1. Ir2CaAs in Cmcm: ML-r2SCAN mean interband ε2 from 800 to 2500 nm 24.9
2. Pd2Ir2Ga7Y6La8 in R32: ML-r2SCAN mean interband ε2 from 800 to 2500 nm 37.9
3. Hf2Zr3NbN6 in C2/m: ML-r2SCAN mean interband ε2 from 800 to 2500 nm 47.7
4. La2CaSrSe4 in P2/m: ML-r2SCAN+rVV10 mean interband ε2 from 800 to 2500 nm 3.5
5. SrNiZrTe3 in P21/m: ML-r2SCAN+rVV10 mean interband ε2 from 800 to 2500 nm 6.6
6. Y4PtPd3 in P4/mmm: ML-r2SCAN mean interband ε2 from 800 to 2500 nm 7.6
7. In2Zr3Sc2 in C2/m: ML-r2SCAN mean interband ε2 from 800 to 2500 nm 40.1
8. PNiGa6 in R-3m: ML-r2SCAN mean interband ε2 from 800 to 2500 nm 44.6
9. Ga2Zn2Mn2Mg in R-3m: ML-r2SCAN mean interband ε2 from 800 to 2500 nm 33.2
10. Zn17DyCa in R3m: ML-r2SCAN mean interband ε2 from 800 to 2500 nm 56.1
11. Zr2GaGeRuPt7 in P-31m: ML-r2SCAN mean interband ε2 from 800 to 2500 nm 36.6
12. Ni2Ac4N in C2/m: ML-r2SCAN mean interband ε2 from 800 to 2500 nm 31.5
13. GaIr5Sc2B2 in P4/mbm: ML-r2SCAN mean interband ε2 from 800 to 2500 nm 20.6
14. In4Mg8Dy in I4/mmm: ML-r2SCAN mean interband ε2 from 800 to 2500 nm 59.1
15. VS5 in P21/m: ML-r2SCAN+rVV10 mean interband ε2 from 800 to 2500 nm 8.3
16. Pd3SnFeCdMn3Ti in P1: ML-r2SCAN mean interband ε2 from 800 to 2500 nm 37.7